crystal	functional	remark	effective work function (EWF) [eV]
CuZr deposited on ZrO₂	ML-DFT (r2SCAN)	a learned potential made the glass; this method failed a lab check	3.72
largely disordered Zr₃Ni deposited on Al₂O₃	ML-DFT (r2SCAN)	a learned potential made the glass; this method failed a lab check	3.60
PdRu deposited on SiO₂	ML-DFT (r2SCAN)	a learned potential made the glass; this method failed a lab check	4.52
crystalline TiWN₂ deposited on HfO₂, interfacial oxygen 4.5 nm⁻²	ML-DFT (r2SCAN)	a learned potential made the glass; this method failed a lab check	4.89
Ir₃Be deposited on HfO₂, interfacial oxygen 2 nm⁻²	ML-DFT (r2SCAN)	a learned potential made the glass; this method failed a lab check	4.73
Sr3Nb on amorphous HfO2 with 4.5 O/nm² between them	ML-DFT (r2SCAN)	a learned potential made the glass; this method failed a lab check	3.26
crystalline Pt3VC4 on amorphous Al2O3	ML-DFT (r2SCAN)	a learned potential made the glass; this method failed a lab check	4.69
RePt deposited on ZrO₂	ML-DFT (r2SCAN)	a learned potential made the glass; this method failed a lab check	4.65